{"formula": "Mn4CdS5", "sg": "#87", "xc": "ML-DFT-r2SCAN", "static dielectric constant": 27}
{"formula": "Sb2S3(100) (Pnma) grown on Li2Se(111) (Fm-3m), coincidence cell 4", "xc": "ML-r²SCAN+rVV10 with HSE06 band edges", "valence offset (film less substrate) [eV]": -0.6}
{"formula": "Na6ZnS4", "sg": "P63mc", "case": "(10-10) surface, from the bulk band edges", "xc": "ML-DFT-r2SCAN", "ionization potential [eV]": 3.8}
{"formula": "NiAu2Bi4", "sg": "R-3m", "xc": "ML-r²SCAN+rVV10", "bulk modulus [GPa]": 80}
{"formula": "amorphous ZnO-In2O3-SiO2-MgO (17.4 mol% SiO2, 9.8 mol% MgO and 8.7 mol% In2O3, balance ZnO)", "xc": "ML-r²SCAN+rVV10", "remark": "a learned potential made the glass", "Young's modulus [GPa]": 94}
{"formula": "amorphous Ga2O3/Ta2O5-doped Al2O3 (12 mol% Ga2O3 and 4 mol% Ta2O5)", "xc": "ML-r²SCAN+rVV10", "remark": "a learned potential made the glass", "formation energy [eV/atom]": -3.1}
{"formula": "BaGeO3", "sg": "#221", "case": "antimony substitutional on germanium", "xc": "ML-DFT-HSE06", "remark": "further charges may be stable", "transition level above valence band (+1/0) [eV]": 1.7}
{"formula": "Y5Si3 on c-BN(001)", "xc": "ML-r²SCAN with HSE06 band edges", "remark": "this method failed a lab check", "electron barrier [eV]": 3.3}